Ca8ZnGa3Pt8 (R-3m) / ML-r2SCAN / reflectivity (550 nm): 53.5 %
Zn2Bi4Pd3Au6 (P4/mmm) / ML-r2SCAN / reflectivity (550 nm): 66.2 %
ScFeMo4 (F-43m) / ML-r2SCAN / reflectivity (550 nm): 64.1 %
Hf3AuCS (P4mm) / ML-r2SCAN / reflectivity (550 nm): 46.0 %